Estimated by a model fitted to DFT

The nearest-neighbour pair of the N-on-O substitution and a single Sb atom replacing Al in sapphire (Al2O3) was studied in ML-estimated HSE06 (remark: shallow levels aren't counted), where its +2/+1 level, VBM-referenced equals 1.15 eV. The B_Hf-Mg_Hf pair in polar orthorhombic HfO2 was studied in ML-estimated HSE06 (remark: shallow levels aren't counted), where its E_C − ε(-1/-3) equals 4.22 eV.